formula, space group, system, theory, remark, result
(121)-oriented Co5FeSc6 surface, Immm, -, ML-r2SCAN, -, adsorption energy E_ads of F at the r2SCAN level -2.7 eV
Pm-3n niobium-tin(100) on top of P41212 silica(001), -, -, ML-r2SCAN+rVV10 with HSE06 band edges, this method failed a lab check, Schottky barrier to the conduction band 2.9 eV
RhNi4InGd2, Pmma, "paired In-on-Ni and Ni-on-In antisites, charge: 0", ML-r2SCAN, -, energy cost of swapping two nearby atoms 1.1 eV
CaYMg6, P4/mmm, -, ML-r2SCAN, -, estimated energy band gap 0.0 eV
Zr6Ge16Zn7, I4/m, (210) surface, an ML model of the study of adsorption in HSE06 (starting from r2SCAN's structures), -, E_ads of CO (HSE06) -1.1 eV
(010)-oriented NiGdGe3 surface, Cmmm, -, ML-r2SCAN, -, CO adsorption energy using the regularized-restored SCAN (r²SCAN) functional -1.4 eV
Ni2MgO4, P21/m, -, ML-r2SCAN+U, without LO-TO splitting, maximum zone-center phonon frequency (no LO-TO splitting) 675 cm^-1
Zr3N4, Pnma, -, ML-r2SCAN, -, electronic dielectric permittivity εel (r2SCAN meta-GGA) 9